Estimates, from a fitted model

Columns: ML-estimated band gap [eV]; ML-estimated bulk modulus [GPa]
As0.94P0.06 (Cmce): 0.49, 30.1
Mg0.94Zn0.06H12SO9: 6.69, 24.8
LaMn0.9Zn0.1O3: 1.34, 138
AlAs0.3Sb0.7: 1.63, 62
Er3MnP3S14: 2.58, 43.8
K9Tb3Ge2As6S26: 2.27, 19.9
Pr3Zr2Se8F: 1.07, 71
SNb3Er4O12: 2.88, 157
Rb2Eu0.01Mn0.99S2: 2.93, 25.4
FeV2LiO7 (P21): 1.76, 71
CrGeTe2.91Se0.09: 0.39, 34.8
Mg0.6Zn2.4TeSe2: 2.53, 58
In0.81Mn0.19O (P63mc): 1.62, 109
Rb0.13K0.87Cl: 8.20, 17.9
Sm1.98Gd0.02MgIrO6 (P21/c): 0.84, 169
H3C4.75Hf0.25IO2: 2.84, 10.9
AgScSe2: 1.35, 61
GaLaBa2S5: 3.20, 48.7
TmAsSe4: 1.39, 38.4
Sr0.02Ca0.98MnGe2O6: 3.46, 100
TaBiCa2O6: 3.13, 121
Ba0.8Sr0.2Ga1.79Se3: 2.45, 34.8
Ba2GeTe2S2 (P21/m): 1.76, 30.2
BiEuLiS3: 1.13, 42.0
Li4K2Si6O15: 7.41, 55
Ti2Pr2Ba3P2O7: 1.43, 83
LiY5Te8: 1.11, 42.0
Na4La2CuSi2O10: 2.99, 87
RbBiOS: 1.81, 31.1
GaAgCl4: 4.39, 14.0
GaSrAgSe3: 2.03, 43.6
Al0.92Mn0.08N: 5.01, 204